Approximate values from a learned model for materials that may not exist:

At the ML-r2SCAN+U level, Mg3Al2VGe3O13 [Pnma] shows an effective mass of a hole (m*_h) of 27 m_0.

At the ML-DFT-r2SCAN level, SrPbV2O7 [P21/c] shows a clamped-ion permittivity ε_∞ computed with the r2SCAN functional of 4.1.

At the ML-r2SCAN, quasi-harmonic to first order level, MgGe2 [I41/amd] shows a mean linear thermal expansion coefficient at 300 K from r2SCAN of 16 ×10⁻⁶ K⁻¹.

At the ML-DFT-r2SCAN level, bromine in platinum at 400 K shows a Gibbs free energy of grain boundary segregation of -1.1 eV.

According to ML-GW (G₀W₀@r2SCAN), HgAsP [P3m1] has a predicted bandgap of 1.0 eV.

According to ML-DFT-r2SCAN, amorphous Co48Fe26Zr12Si14 (remark: a learned potential made the glass; the modulus is about 15% above a fully relaxed glass's) has a Young modulus of 151 GPa.

At the ML-HSE06 with spin–orbit coupling level, the interface of InxGa1−xP (x = 0.75) with InAs1−xPx (x = 0.875), strained to InP (001) (remark: this method failed a lab check) shows a band offset VBM(In0.75Ga0.25P) − VBM(InAs0.125P0.875) of 0.0 eV.

According to an ML model of a dielectric-dependent hybrid with spin–orbit coupling, the interface of KxAg1−xNbO3 (x = 0.5) with BaTixGe1−xO3 (x = 0.25), strained to SrTiO3 (001) (remark: this method failed a lab check) has a band offset CBM(BaTi0.25Ge0.75O3) − CBM(K0.5Ag0.5NbO3) of 0.5 eV.